Machine-learning estimates for possibly hypothetical materials (not calculations):

I41/amd Sn(110) on C2/m Nb2Se(001), fit 3 by ML-r2SCAN+rVV10 → ΔΦ (film relative to the substrate) 0.9 eV
film of Mg (10-10) [P6_3/mmc] on W (100) [Im-3m] by ML-r2SCAN+rVV10 → ΔΦ (film relative to the substrate) -0.7 eV
film of WC (10-11) [P-6m2] on RuAl (100) [Pm-3m] by ML-r2SCAN+rVV10 → ΔΦ (film relative to the substrate) -0.2 eV
film of WSi2 (001) [I4/mmm] on CoSi2 (111) [Fm-3m] by ML-r2SCAN+rVV10 → ΔΦ (film relative to the substrate) -0.6 eV
film of Cs (100) [Im-3m] on TaO2 (100) [P4_2/mnm] by ML-r2SCAN+rVV10 → ΔΦ (film relative to the substrate) -2.5 eV
I4/mcm CuAl2(110) on P63/mmc Ti3Al(0001) by ML-r2SCAN+rVV10 → ΔΦ (film relative to the substrate) 0.1 eV
film of Mo (100) [Im-3m] on Nb3B2 (110) [P4/mbm] by ML-r2SCAN+rVV10 → ΔΦ (film relative to the substrate) -0.9 eV
film of CoGa3 (001) [P4_2/mnm] on CuAu (001) [P4/mmm] by ML-r2SCAN+rVV10 → ΔΦ (film relative to the substrate) 0.1 eV